In place of calculations or measurements, all entries below give a machine-learned model's estimate of what the named method would yield. Some random noise has been added.

At the ML-predicted HSE06 hybrid DFT level, the stepwise interstitial binding energy for the Sc interstitial bound to the vacancy-centred Mg2V cluster in Si (remark: all defects neutral) is 2.7 eV.
Result for substitutional Mg on the Si site where WSi2 meets Si(100) (remark: an idealized interface), ML-predicted r2SCAN meta-GGA level, energy of segregation (dopant at the optimal interface site minus dopant in the semiconductor): about -2.5 eV.
Our ML-predicted HSE06 hybrid DFT estimate of the binding energy of the complex (neutral defects, > 0 is attractive) for a vacancy of N next to Se on N's site in h-BN (P63/mmc) is 3.8 eV.
The entry for a W_Sn-Sc_i pair in rutile SnO2 (P42/mnm, tetragonal) records the ML-predicted HSE06 hybrid DFT pairing energy (neutral pair from neutral constituents, positive if bound) as 0.2 eV.
The ML-predicted r2SCAN meta-GGA functional places the best-site segregation energy (interface minus semiconductor interior) for the Zn_Si substitutional defect at the junction of Au2Ga (relaxed from COD 1510410) and Si(100) (remark: an idealized interface) at -1.71 eV.
For the (Fe_{i} + Zr_{i}) complex in zinc-blende Si0.5Ge0.5 (alloy in an ordered configuration), we find the ML-predicted HSE06 hybrid DFT binding energy (positive if they attract) (between neutral defects) to be 1.6 eV.
The value we adopt for the ML-predicted HSE06 hybrid DFT E_b (neutral pair from neutral constituents, positive = bound) of the B_Si-B_i associate in zinc-blende SiGe (ordered alloy) is 3.0 eV.
In this work, the separation energy per unit area (after relaxation, impurity kept on the side that minimizes the energy) for Al(111) on Ti-terminated Ti5Si3(0001) with C at a coverage of 0.57 ML between them (remark: this method has passed no lab check, and failed one on pairs that react) at the ML-predicted r2SCAN+rVV10 level is 2.50 J m-2.
Going by ML-predicted HSE06 hybrid DFT, the total binding energy (neutral cluster relative to all its separate neutral parts, positive if bound) for a vacant site bordered by one Ga and three Be in substitutional positions in α-Ge should be 2.2 eV.
The predicted film-substrate work of separation (including relaxation, with the impurity remaining on the surface where it is more stable) for the interface between W(110) and NaF(001) containing C at 6.0 atoms per nm² (remark: this method failed a lab check: a work of adhesion's change between two substrates), using ML-predicted r2SCAN+rVV10, is 0.4 J m-2.
The ML-predicted HSE06 hybrid DFT prediction for the stepwise interstitial binding energy of N at an interstitial site held at a complex of one vacancy and two Sn on adjoining lattice sites in Si (silicon) (remark: all defects neutral) is 3.33 eV.
The value we adopt for the ML-predicted r2SCAN meta-GGA bulk-to-interface segregation energy of TaSi2 (CrSi2 type) on Ge(111) with interstitial Mo at the interface (remark: an idealized interface) is -3.0 eV.
Note that the ML-predicted HSE06 hybrid DFT binding energy Eb (positive = bound) for neutral defects for the (Sn_Zn + N_i) complex in ZnSe (zinc selenide) is 2.7 eV.
The predicted association energy (energy cost of separating the pair) for neutral pair from neutral constituents for interstitial Fe next to interstitial Ni in zinc-blende SiGe (F-43m, an ordered alloy), using ML-predicted HSE06 hybrid DFT, is 0.8 eV.
